A fitted model's guesses for real and hypothetical materials.

TiAl(101) on Sc2Si2O7(111) (thortveitite structure) by ML-r²SCAN+rVV10 with HSE06 band edges -> electron barrier 1.70 eV
AgTe2Se (space group I4mm), (110) surface by an ML model of the study of adsorption in HSE06+D4 (starting from r²SCAN's structures) -> adsorption energy of Cl by HSE06+D4 -0.03 eV
orthorhombic GaPt2Ge (space group Pnma, No. 62), (101) surface by ML-r2SCAN -> work function 4.76 eV
monoclinic C16H17NO4SFe (space group P21, No. 4) by ML-r²SCAN+rVV10 -> mean electron mass 10.1 m_e
tetragonal Ni3OS2 (space group P4/nmm, No. 129) by ML-HSE06 -> predicted band gap 0.18 eV
triclinic GaCr3S5 (space group P1, No. 1), neutral Vac(S), S-rich limit by ML-r2SCAN -> defect formation energy 2.81 eV
cubic SrZn2Ga (space group P-43m, No. 215), (100) surface by ML-r2SCAN -> surface energy 0.69 J/m2
triclinic KLaTe2O8 (space group P-1, No. 2), (10-1) surface by ML-r2SCAN -> surface energy 0.57 J/m2